Approximate values from a learned model for possibly hypothetical materials (not simulated directly).

Compound, Functional, Remark, E_form [eV per atom]
a-Si0.69La0.23Sr0.08O1.02N0.52, ML-r²SCAN, a learned potential made the glass, -2.47